formula & symmetry & case & method & result \\
\hline
C11H20N2O4(111) slab & Cmce & - & ML-DFT-r2SCAN & IP 5.41 eV \\
Pm-3m SrZrO3(110) on P21 HfZrO4(102) [ferroelectric hafnia (210)] & - & - & ML-r²SCAN+rVV10 with HSE06 band edges & valence-band offset (SrZrO3 minus HfZrO4) 0.21 eV \\
Br6 Ca2 K1 Tl1 & R3 & - & ML-r²SCAN+rVV10 & hole effective mass mh* 5.2 m₀ \\
Zn & P63/mmc & dilute Sn dopant & ML-DFT-r2SCAN & solution enthalpy referenced to the pure solute element 0.80 eV \\